Estimates for ideal, clean interfaces

ML-estimated r2SCAN+rVV10 gives the Ta<sub>3</sub>B<sub>2</sub> (110) [P4/mbm]/RbErO<sub>2</sub> (0001) [R-3m] interface (remark: this method failed a lab check: work of separation) a work of separation of 0.53 J/m².
ML-estimated r2SCAN+rVV10 gives the KPrO<sub>2</sub> (10-14) [R-3m]/SrNb<sub>2</sub>O<sub>6</sub> (010) [P2<sub>1</sub>/c] interface a work of separation of 1 J/m².